Ni$_{12}$Al$_{4}$Ta$_{5}$Sc$_{6}$P$_{11}$ [P$\bar{4}$m2] / ML-r2SCAN meta-GGA / plasma frequency 1.92 eV
Na4SnSe4 [I-42m] / ML-r2SCAN meta-GGA / electronic permittivity 4.34